Rb2Mo3SO12 in P-31m
functional: ML-r²SCAN
remark: without LO-TO splitting
highest-frequency Γ mode without LO–TO splitting: 1008 cm^-1

In3C2F in P1
functional: ML-r²SCAN
remark: without LO-TO splitting
highest-frequency Γ mode without LO–TO splitting: 1013 cm^-1

PbCu2O3 in Pmmn
functional: ML-r2SCAN+U
remark: without LO-TO splitting
highest-frequency Γ mode without LO–TO splitting: 616 cm^-1

PbZrS4 in I4_1/a
functional: ML-r²SCAN
remark: without LO-TO splitting
highest-frequency Γ mode without LO–TO splitting: 367 cm^-1